formula; symmetry; system; theory; remark; result
monoclinic Cu2In2Te3S; C2; H_i; an ML model of the study of a defect (r2SCAN+rVV10, against HSE06's band edges); further charges may be stable; defect's formation energy in mid-gap, under the growth that favours it 1.7 eV
tetragonal TiBe3Cd4Sn8P16; I-4; V_Cd, at the chemical potential limit most favorable to the defect; ML-r2SCAN+rVV10 with HSE06 band edges; further charges may be stable; formation energy with Fermi level in mid gap 1.7 eV
tetragonal Ag6SiO4(SeO4); I41/amd; Al_Si; an ML model of the study of a defect (r2SCAN, against HSE06's band edges); further charges may be stable; defect's formation energy in mid-gap, under the growth that favours it 1.2 eV
monoclinic Cu2SiTe3; Cc; O_Te, at the chemical potential limit most favorable to the defect; ML-r2SCAN+rVV10 with HSE06 band edges; further charges may be stable; formation energy with Fermi level in mid gap 2.3 eV
monoclinic AlVO4 (aluminum vanadate); C2/m; v_V, at the chemical potential limit most favorable to the defect; ML-r2SCAN with HSE06 band edges; further charges may be stable; formation energy with Fermi level in mid gap 6.7 eV
Ti2FeNiSb2; I-42d; Mn on Fe's site, in the growth that favours it most; ML-r2SCAN with HSE06 band edges; further charges may be stable; formation energy with Fermi level in mid gap 0.2 eV
La4Si2O7Se3; I41/amd; N on O's site, in the growth that favours it most; ML-r2SCAN with HSE06 band edges; further charges may be stable; formation energy with Fermi level in mid gap 0.1 eV
BaPt4P6; C2/c; Mn on Pt's site, in the growth that favours it most; ML-r2SCAN with HSE06 band edges; further charges may be stable; formation energy with Fermi level in mid gap 0.7 eV
monoclinic ZrS3 (zirconium trisulfide); P21/m; F_S, at the chemical potential limit most favorable to the defect; ML-r2SCAN+rVV10 with HSE06 band edges; further charges may be stable; formation energy with Fermi level in mid gap 1.0 eV
tetragonal Li2SnCdS4; I-4; Cd_Sn, at the chemical potential limit most favorable to the defect; ML-r2SCAN with HSE06 band edges; further charges may be stable; formation energy with Fermi level in mid gap 1.8 eV
orthorhombic Cs2HgGe; Cmcm; Ge_i, at the chemical potential limit most favorable to the defect; ML-r2SCAN with HSE06 band edges; further charges may be stable; formation energy with Fermi level in mid gap 1.2 eV
tetragonal GaSnO2F; P4mm; Ni_Ga, at the chemical potential limit most favorable to the defect; ML-r2SCAN with HSE06 band edges; further charges may be stable; formation energy with Fermi level in mid gap 0.6 eV
Bi4CdO8; P-1; Cl on O's site, in the growth that favours it most; ML-r2SCAN with HSE06 band edges; further charges may be stable; formation energy with Fermi level in mid gap 1.7 eV
monoclinic Cu2HgSiTe2S2; C2; Ag_Hg, at the chemical potential limit most favorable to the defect; ML-r2SCAN with HSE06 band edges; further charges may be stable; formation energy with Fermi level in mid gap 0.1 eV
SiO2; R-3m; interstitial Mg; an ML model of the study of a defect (r2SCAN, against HSE06's band edges); further charges may be stable; defect's formation energy in mid-gap, under the growth that favours it 1.4 eV
RbErO2; C2/c; Rb on Er's site, in the growth that favours it most; ML-r2SCAN with HSE06 band edges; further charges may be stable; formation energy with Fermi level in mid gap 0.3 eV
orthorhombic AlCuGe2S7; Pmc21; N_S, at the chemical potential limit most favorable to the defect; ML-r2SCAN+rVV10 with HSE06 band edges; further charges may be stable; formation energy with Fermi level in mid gap 2.6 eV
monoclinic Ba3Sb2P4; Pm; La_Ba, at the chemical potential limit most favorable to the defect; ML-r2SCAN+rVV10 with HSE06 band edges; further charges may be stable; formation energy with Fermi level in mid gap 0.4 eV
monoclinic YPdRuO5; P2/m; Y_i, at the chemical potential limit most favorable to the defect; ML-r2SCAN with HSE06 band edges; further charges may be stable; formation energy with Fermi level in mid gap 4.4 eV
In2SnO5; Cmcm; V on In's site, in the growth that favours it most; ML-r2SCAN with HSE06 band edges; further charges may be stable; formation energy with Fermi level in mid gap -1.0 eV
rhombohedral As2Te3 (arsenic telluride); R-3m; H_i; an ML model of the study of a defect (r2SCAN+rVV10, against HSE06's band edges); further charges may be stable; defect's formation energy in mid-gap, under the growth that favours it 1.5 eV
cubic Ge(SeO3)2; Pa-3; B_i, at the chemical potential limit most favorable to the defect; ML-r2SCAN with HSE06 band edges; further charges may be stable; formation energy with Fermi level in mid gap 3.5 eV
rhombohedral Si4P4SeS; R-3m; V_P, at the chemical potential limit most favorable to the defect; ML-r2SCAN with HSE06 band edges; further charges may be stable; formation energy with Fermi level in mid gap 2.2 eV
tetragonal K2Cl2GeSi; P4mm; V_Ge, at the chemical potential limit most favorable to the defect; ML-r2SCAN with HSE06 band edges; further charges may be stable; formation energy with Fermi level in mid gap 1.4 eV
trigonal CaSb2O6 (calcium metaantimonate); P-31m; H_i, at the chemical potential limit most favorable to the defect; ML-r2SCAN with HSE06 band edges; further charges may be stable; formation energy with Fermi level in mid gap -0.1 eV
orthorhombic Mg2AsN3; Cmc21; H_i; an ML model of the study of a defect (r2SCAN, against HSE06's band edges); further charges may be stable; defect's formation energy in mid-gap, under the growth that favours it 1.2 eV
orthorhombic ScNbO4 (scandium niobate); Pnc2; Mg_Sc, at the chemical potential limit most favorable to the defect; ML-r2SCAN with HSE06 band edges; further charges may be stable; formation energy with Fermi level in mid gap 0.3 eV
SrCu2SiSe4; I-42m; interstitial H; an ML model of the study of a defect (r2SCAN+rVV10, against HSE06's band edges); further charges may be stable; defect's formation energy in mid-gap, under the growth that favours it 1.2 eV
monoclinic BiInTe3; P21/m; Co_i; an ML model of the study of a defect (r2SCAN+rVV10, against HSE06's band edges); further charges may be stable; defect's formation energy in mid-gap, under the growth that favours it 1.0 eV
rhombohedral Sr6CaZr(BO3)6; R-3; Be_B, at the chemical potential limit most favorable to the defect; ML-r2SCAN with HSE06 band edges; further charges may be stable; formation energy with Fermi level in mid gap 0.7 eV
CdZnS2; Pmc21; Pm on Zn's site, in the growth that favours it most; ML-r2SCAN with HSE06 band edges; further charges may be stable; formation energy with Fermi level in mid gap 0.7 eV